# Surrogate-model predictions for possibly hypothetical materials

Calculations on Ti0.74La0.26O1.407N0.309 glass with ML-r2SCAN+rVV10 (remark: a learned potential made the glass) yield a Young's modulus E of 118 GPa.
With ML-r2SCAN+rVV10, we obtain for amorphous In62Sn20Zn18 oxide (remark: a learned potential made the glass) a Young's modulus E of 110 GPa.
Calculations on 80.9SnO2·9.3Al2O3·9.8GeO2 glass with ML-r2SCAN+rVV10 (remark: a learned potential made the glass) yield a Young's modulus E of 131 GPa.
Calculations on Sb35Se27S38 glass with ML-r2SCAN+rVV10 (remark: a learned potential made the glass) yield a Young's modulus E of 20.1 GPa.